Values estimated by a neural network.

ML-r²SCAN run on Hf6RhAs2 (space group P-62m) finished: shear modulus = 78 GPa